Estimates for ideal, clean interfaces

Crystal	Theory	Remark	Work of separation [J/m²]
bcc Na(110)/tetragonal LaOCl(001) stack	ML-estimated r²SCAN+rVV10	this method failed a lab check: work of separation	0.25
cubic K2SnCl6(110)/cubic Ge(111) stack	ML-estimated r²SCAN+rVV10	-	0.39